ML-HSE06 + SOC predicts that the GaAs₀.₃₁₂₅Sb₀.₆₈₇₅/Al₀.₁₂₅Ga₀.₈₇₅As interface, strained to GaAs (001) (remark: this method failed a lab check) has a hole barrier from GaAs₀.₃₁₂₅Sb₀.₆₈₇₅ into Al₀.₁₂₅Ga₀.₈₇₅As of 0.95 eV.

ML-r2SCAN+U+rVV10 predicts that Tl₂Fe₂Cl₇ [Cm, no. 8] has a hole mass of 10.9 m0.

ML-r2SCAN predicts that amorphous Si₀.₃₇La₀.₂₄Mg₀.₂₂Al₀.₁₇O₁.₅₇₅ (remark: a learned potential made the glass) has a formation energy per atom of -3.19 eV atom⁻¹.

ML-r2SCAN gives Ca2Sm5Hf2 [P-1] a compression modulus of 33.0 GPa.

ML-r2SCAN predicts that a film of NbSn₂ on diamond(111) has an interface energy of 3.55 J/m².

ML-r2SCAN+rVV10 gives a (110)-oriented surface of InMn₄C₁₄O₁₄I₃ [C2/c, no. 15] a surface formation energy of 0.17 J/m².

ML-r2SCAN predicts that a (01-13)-oriented surface of neodymium oxyselenide [P-3m1, no. 164] (remark: 4f levels left out) has an IP of 4.80 eV.

ML-HSE06 on a learned potential's paths predicts that interstitial barium diffusion in BaCr₅Se₈ [C2/m, no. 12] (ion charge: 2, path: the easiest) has an E_m of 1.54 eV.

ML-r2SCAN predicts that the (010) surface of Sr3Ti3O8 [C2/m] has a surface formation energy of 1.19 J/m².

an ML model of the study of a defect (r2SCAN+rVV10, against HSE06's band edges) gives Hᵢ in Fr₂BeSe₂ [C2/m, no. 12] (remark: further charges may be stable) a defect formation enthalpy at mid-gap E_F under the growth conditions most favourable to the defect of 1.32 eV.

ML-r2SCAN gives a film of YCu₅ on CdZnTe₂(001) an interface energy of 0.06 J/m².

ML-r2SCAN gives Sc₉Nb₂Ga₃Te₄Se₂ [Imm2, no. 44] a plasma energy ħω_p of 1.89 eV.